ML estimates:

| Crystal | Functional | n-type Schottky barrier [eV] |
|---|---|---|
| RuAl(110) on SnO2(110) (rutile structure) | ML-r2SCAN+rVV10 with HSE06 band edges | -0.24 |